Estimated by a model fitted to DFT

According to ML-r2SCAN+rVV10, tetragonal ZrAl3(001) on tetragonal MgAs4(100) (remark: this method failed a lab check: work of separation) has a work of separation of 1.54 J/m².
According to ML-r2SCAN+rVV10, Fm-3m Co2MnAl(110) on Pmmn CuTe(001) has a work of separation of 1.23 J/m².
At the ML-r2SCAN+rVV10 level, orthorhombic NiSi(011) on cubic MgAu(100) shows a work of separation of 2.55 J/m².
According to ML-r2SCAN+rVV10, cubic CoSi(100) on cubic MgAg(100) has a work of separation of 2.29 J/m².
According to ML-r2SCAN+rVV10, orthorhombic ScGe(111) on orthorhombic Ag2O3(110) (remark: this method failed a lab check: work of separation) has a work of separation of 6.19 J/m².
At the ML-r2SCAN+rVV10 level, R-3m CsICl2(10-11) on F-43m BeSe(110) shows a work of separation of 0.35 J/m².
According to ML-r2SCAN+rVV10, hexagonal SrCuAs(10-10) on tetragonal Sr2ZnN2(001) has a work of separation of 1 J/m².
According to ML-r2SCAN+rVV10, P4/mmm FePt(100) on P6422 TaSi2(10-10) has a work of separation of 5.1 J/m².
According to ML-r2SCAN+rVV10, fcc Cu(111) on cubic CaO(100) (remark: this method failed a lab check: work of separation) has a work of separation of 0.79 J/m².
According to ML-r2SCAN+rVV10, fcc Co(100) on cubic SrTe(100) (remark: this method failed a lab check: work of separation) has a work of separation of 1.15 J/m².
According to ML-r2SCAN+rVV10, Fm-3m Rh(100) on I4/mmm TiAl3(001) has a work of separation of 6.43 J/m².
According to ML-r2SCAN+rVV10, hexagonal Zr(10-10) on orthorhombic ScGe(111) has a work of separation of 2.92 J/m².